Estimates for ideal, clean interfaces

Formula  Functional  Remark  Work of separation W$_{sep}$ [J/m^2]
TmAu(110) covered by CoSi(110)  estimated r²SCAN+rVV10  -  2.92
Cu$_{3}$TaSe$_{4}$(100) covered by SrSnO$_{3}$(010)  estimated r²SCAN+rVV10  -  0.95
Sc(0001) on HfN(001) (rock salt structure)  estimated r²SCAN+rVV10  this method has passed no lab check, and failed one on pairs that react  2.85
ZrTe(10$\bar{1}$0) covered by Ag(100)  estimated r²SCAN+rVV10  -  1